Machine-learning estimates, not calculations

crystal, theory, remark, work of separation [J/m²]
Sb₂Te (0001) on a CaAgAs (0001) substrate, estimated r²SCAN+rVV10, this method failed a lab check: work of separation, 0.57
Pm-3m TmAu(100) on Fd-3m LuRh2(100), estimated r²SCAN+rVV10, -, 3.56
Ti₂N (110) on a TaGe₂ (10-10) substrate, estimated r²SCAN+rVV10, -, 3.9
Ir₄Si₅ (001) on a CaSO₄ (001) substrate, estimated r²SCAN+rVV10, this method failed a lab check: work of separation, 0.64
I4/mcm W5Si3(100) on Pnma BaBr2(100), estimated r²SCAN+rVV10, this method failed a lab check: work of separation, 0.72
TaSb₂ (10-1) on a RbLaO₂ (0001) substrate, estimated r²SCAN+rVV10, this method failed a lab check: work of separation, 0.44
Fm-3m Pt(100) on Immm Nb3B4(101), estimated r²SCAN+rVV10, -, 5.79
P63/mcm Ta5N6(10-10) on I41/a CaWO4(001), estimated r²SCAN+rVV10, this method failed a lab check: work of separation, 2.06
Ti (0001) bonded to C-terminated WC (0001), estimated r²SCAN+rVV10, "this method has passed no lab check, and failed one on pairs that react", 10.04
Pm-3m YZn(110) on Cmc21 Si2N2O(100), estimated r²SCAN+rVV10, this method failed a lab check: work of separation, 3.32
NiB (010) on an Yb (100) substrate, estimated r²SCAN+rVV10, -, 2.6
NbRh₃ (111) on a VIr₃ (111) substrate, estimated r²SCAN+rVV10, -, 6.08
K₂SiF₆ (111) on a MgAl₂O₄ (111) substrate, estimated r²SCAN+rVV10, -, 1.31
Ta₂Ni (110) on a CoSn₂ (101) substrate, estimated r²SCAN+rVV10, -, 3.54
Nb (110) on a TaTe₄ (100) substrate, estimated r²SCAN+rVV10, -, 1.79
YGa₂ (11-20) on a Ru₇B₃ (0001) substrate, estimated r²SCAN+rVV10, -, 3.89